Hf3Ga2N (P4132); ML-r2SCAN meta-GGA; direction-averaged coefficient of linear thermal expansion (CLTE) at 300 K: 9 ppm/°C
Gd5Lu3O12 (R-3); ML-r²SCAN, quasi-harmonic to first order; mean linear thermal expansion coefficient at 300 K from r2SCAN: 6 ppm/°C